Machine-learning estimates, not calculations

A Fe–Y defect pair (Fe_i–Y_Hf) in baddeleyite-type hafnium(IV) oxide was studied in ML-predicted hybrid DFT (HSE06), where its binding energy Eb (positive = bound) for (Y_Hf–Fe_i) (q = -1) formed from Y_Hf (q = -1) + Fe_i (q = 0) equals 0.19 eV.